compound, symmetry, case, theory, remark, result
YCuTeS, "P21/c, #14", point defect H_S, ML-r²SCAN with HSE06 band edges, further charges may be stable, E(+/0) - E_VBM 0.45 eV
FeNiPt, "Imm2, #44", -, ML-PBEsol+SOC, -, intrinsic resistivity at 300 K 5.3 uOhm cm
Mg3VGe6Mo2O12, "P4/m, #83", "point defect O_Mg, growth conditions giving the lowest defect formation energy", ML-r²SCAN with HSE06 band edges, further charges may be stable, E_form (E_F at midgap) 2.58 eV
Au(111) on GaN(11−20) (wurtzite structure), -, -, ML-r²SCAN+rVV10 with HSE06 band edges, -, Φ_Bn 1.45 eV